Estimates, from a fitted model

Columns: ML-estimated C_33 [GPa]; ML-estimated Youngs modulus [gigapascals]
BaTe(SiO3)3: 119, 96
F6KSnY: 62, 55
Pr1.8Sr0.2CoO4: 224, 163
Mg0.9Co0.1H2O2: 57, 86
H0.7V0.3Si2: 193, 167
Mn0.98Mg0.01Ca0.01Ge0.05C0.95O3: 135, 117
CoTi3 (P63/mmc): 189, 112
CIP: 57, 13.8